compound	theory	remark	formation energy [eV/atom]
amorphous iron-yttrium-silicon-boron alloy (69 at.% Fe, 14 at.% Y, 4 at.% Si and 13 at.% B)	ML-r2SCAN	a learned potential made the glass	0.0
amorphous iron-cobalt-boron alloy (69 at.% Fe, 27 at.% Co and 4 at.% B)	ML-r2SCAN	a learned potential made the glass	0.1
amorphous Si50Ca38Na12 oxynitride with 9% N	ML-r2SCAN+rVV10	a learned potential made the glass	-2.9
a-Ca-Ba-Zr-O (cation ratio Ca:Ba:Zr = 46:37:17)	ML-r2SCAN+rVV10	a learned potential made the glass	-3.1